Q: What does ML-r2SCAN with HSE06 band edges give for NbIr on ZnO(0001) (remark: this method failed a lab check)?
A: The φ_Bn is -0.55 eV.

Task: estimate the ML-r2SCAN+rVV10 result for the (0001) surface plane of hexagonal FrNb3Al6C2O10 in P-62m.
Answer: ionisation energy 1.42 eV

Q: What does ML-HSE06 give for Si on As's site in SrAgAsO4 in Cmcm (remark: further charges may be stable)?
A: The (1-/0) level relative to the valence band maximum is 0.78 eV.

Task: estimate the ML-r2SCAN result for hexagonal AgRu2Ir3 in P-6m2.
Answer: bulk modulus 286 GPa

Task: estimate the ML-r2SCAN+rVV10 result for an Al(100) (Fm-3m)/PbTiO3(100) (P4mm) stack (remark: this method failed a lab check).
Answer: work per unit area to separate the interface into two free surfaces 1.40 J m-2

Task: estimate the ML-r2SCAN result for tetragonal BaGe9Cu2 in I41/amd.
Answer: estimated energy band gap 0.00 eV

Task: estimate the ML-r2SCAN result for orthorhombic Sc3Sb7 in Cmmm.
Answer: ρ(300 K) 44.5 uOhm cm

Q: What does ML-r2SCAN+rVV10 give for a bilayer of ScHCl (remark: this method failed a lab check)?
A: The energy per unit area required to separate the layers is 0.232 J m-2.